Surrogate-model predictions

HfZrO4 (Pc), Cd on Hf's site next to interstitial H, an ordered alloy
functional: ML-predicted HSE
complex binding energy (Fermi level at the host's own trapped hole's level, energy released on pairing): 0.27 eV

monoclinic HfO₂, substitutional Li on the Hf site complexed with substitutional F on the O site (Li_Hf–F_O)
functional: ML-predicted HSE
complex binding energy (F_O⁺ + Li_Hf⁺ → (F_O–Li_Hf)²⁺, energy released on pairing): 0.2 eV

α-Al₂O₃, substitutional N on the O site complexed with substitutional Be on the Al site (N_O–Be_Al)
functional: estimated HSE
complex binding energy (E_F at the CBM, energy released on pairing): -0.74 eV

wurtzite AlN, substitutional Y on the Al site complexed with substitutional Cl on the N site (Y_Al–Cl_N)
functional: ML-HSE
complex binding energy (Cl_N²⁺ + Y_Al⁰ → (Cl_N–Y_Al)²⁺, energy released on pairing): 0.25 eV

alpha-quartz SiO2 (P3221), Y on Si's site next to interstitial Cr
functional: ML-estimated HSE
complex binding energy (Y_Si⁻ + Crᵢ²⁺ → (Y_Si–Crᵢ)⁺, energy released on pairing): 3.25 eV

hexagonal BN, H interstitial defect complexed with a Fe interstitial defect (Hᵢ–Feᵢ)
functional: ML-estimated HSE
complex binding energy (Feᵢ⁰ + Hᵢ⁺ → (Feᵢ–Hᵢ)⁺, energy released on pairing): 2.28 eV

bixbyite In₂O₃, substitutional Mn on the In site complexed with substitutional Be on the In site (Mn_In–Be_In)
functional: ML-HSE
complex binding energy (E_F at midgap, energy released on pairing): 0.58 eV

monoclinic ZrO2 (P21/c), W on Zr's site next to interstitial F
functional: ML-HSE
complex binding energy (Fermi level at the host's own trapped hole's level, energy released on pairing): -0.35 eV

diamond cubic Si, Cr interstitial defect complexed with P at a substitutional site (Crᵢ–P_Si)
functional: surrogate HSE
complex binding energy (neutral defects, energy released on pairing): 0.16 eV

A-La₂O₃, F interstitial defect complexed with substitutional Fe on the La site (Fᵢ–Fe_La)
functional: ML-predicted HSE
complex binding energy (Fe_La⁺ + Fᵢ⁰ → (Fe_La–Fᵢ)⁺, energy released on pairing): 0.5 eV

4H-SiC (No. 186), substitutional I on the C site complexed with substitutional B on the Si site (I_C–B_Si)
functional: ML-estimated HSE
complex binding energy (B_Si⁻ + I_C⁺ → (B_Si–I_C)⁰, energy released on pairing): 2.17 eV

zinc-blende GaAs (F-43m), Se on As's site next to Sn on Ga's site
functional: surrogate HSE
complex binding energy (neutral defects, energy released on pairing): 0.16 eV